Surrogate-model predictions for real and hypothetical materials:

ML-optB86b-vdW run on LiBaAs (Pnma) finished: energy of formation = -1.1 eV per atom
ML-r2SCAN+rVV10 run on Zr3AlN2 (No. 194) finished: energy of formation = -1.5 eV per atom
ML-r²SCAN run on MnZn12AgPt3 (Pmmm) finished: energy of formation = -0.3 eV per atom
ML-r²SCAN run on Ba2Fe21P14Pd8 (No. 99) finished: energy of formation = -0.4 eV per atom
ML-r2SCAN+rVV10 run on MgZnPb3Se4S (No. 8) finished: energy of formation = -0.8 eV per atom
ML-r²SCAN run on Li4CaC18As (No. 156) finished: energy of formation = -0.2 eV per atom
ML-r²SCAN run on LiCuSiBiSe4 (No. 82) finished: energy of formation = -0.5 eV per atom
ML-r²SCAN run on Zr14Zn23PdRu7 (No. 12) finished: energy of formation = -0.4 eV per atom